Surrogate-model predictions

Within ML-r2SCAN+rVV10, a film of rhombohedral ZnPtF6(01-12) on orthorhombic BaBr2(001) is found to have a work of separation of 0.37 J/m².